Values estimated by a neural network for real and hypothetical materials:

Formula  Symmetry  Method  Result
BiSnF7  P21  ML-r2SCAN  maximum k_t² 1.62 %
DySbO3  Pnma  ML-r2SCAN  mean phonon frequency 292 1/cm